Estimates, from a fitted model

# ML-estimated atomic volume Ω [Å³ per atom]; ML-estimated enthalpy of formation [eV/at.]; ML-estimated shear modulus [GPa]; ML-estimated melting point [K]
CrRb$_2$CsF$_6$: 18.7 -3.1 17 1195
bismuth selenochloride: 27 -0.67 13 804
V$_2$LuH$_4$NO$_7$: 10.9 -1.9 28 992
Ba4FeN3O: 22 -1.2 20 1258
Ni$_5$S$_4$Cl$_2$O$_{12}$: 13.6 -1.3 31 1153
Cd$_{0.96}$Mg$_{0.04}$AlBiTe: 32 -0.28 18 928
V$_2$PH$_2$FO$_7$: 10.6 -2.2 39 997
Ga2Si4GeCl7O4: 24 -1.7 8 541
Y$_{15}$LaO$_{24}$: 15.1 -3.9 65 2538
ReEr$_3$S$_7$: 20 -1.7 39 1748
BiI2: 42 -0.35 7.2 651
CaGa2Ge2: 22 -0.39 39 1027
BeAs$_2$: 19.0 -0.25 49 1299
orthorhombic As$_8$Zn$_2$Se$_3$Br$_2$ (Pbcm, #57): 26 -0.33 15 795
Mg$_2$Sr$_{10}$Sb$_9$: 34 -1.1 22 1569
Cd$_2$Tb$_3$CaAs$_5$: 24 -1.1 37 1666